Estimates, from a fitted model

For each compound: ML-estimated highest phonon frequency ω_max [cm-1]; ML-estimated Young's modulus [GPa]; ML-estimated bulk modulus [GPa]; ML-estimated formation enthalpy [eV/atom]; ML-estimated T_m [kelvin]
Ti3ZnO (space group Cmcm) = 518 213 152 -1.28 1842
CuH2Se2O8 = 1911 48.3 30.0 -0.88 666
ZrCdSi2 = 363 181 108 -0.48 1575
Zr5Si4 = 422 228 140 -1.00 2462
Zn2Ru2O7 (space group Fd-3m) = 706 199 195 -1.30 1464
La0.6Pb0.4CdO3 = 583 126 129 -2.01 1676
Cs3FeO3 = 610 32.7 33.5 -1.62 1039
K2LiGaCl6 (space group R-3m) = 343 28.3 22.6 -1.94 721
Ba3Cd4PO5F9 = 846 74 73 -2.88 1373
SrHgP2O7 = 1169 79 66 -2.44 1199
NdGa3Tm4O12 = 730 189 161 -3.32 2066
Ta2O2F3 (space group C2/c) = 765 148 114 -2.94 1546
In2C = 449 109 83 0.44 985
LiBeAlP2 = 551 121 72 -0.69 1626
SrGeAs2 = 274 53 46.9 -0.64 1229
Mo0.22W1.78Se4 (space group P63/mmc) = 332 90 49.8 -0.66 1595
Rb2TlF5 (space group Pnma) = 462 30.1 28.5 -2.48 887
CaGeN2 = 807 164 126 -0.84 1812
In4Sb3As = 205 58 49.8 -0.17 871
Nb0.1Tl3V0.9Se4 = 361 23.0 25.8 -0.52 859
Mg4P2O9 = 1123 143 101 -3.05 1768
KCoH3Si3O6 (space group P6322) = 2107 60 41.3 -2.07 952
AgBr3K2 = 132 22.9 19.6 -1.53 751
Sm2Tl4Cr2O15 = 898 75 90 -1.87 1289
Mg2.4Zn0.6Sb2 = 244 45.8 41.0 -0.43 1189
Hf3BO2 = 667 316 230 -2.21 2782
SbHO3 = 2217 158 93 -1.44 1171
Pd0.8Pt0.2Pb0.94O2 = 613 74 84 -0.89 1308
ScSi12 = 492 141 91 -0.08 1227
AgHg(PSe3)2 = 450 34.3 29.9 -0.20 785
CaCd3O4 = 406 142 136 -1.83 1833
SmCI = 1332 45.8 37.6 -1.02 1438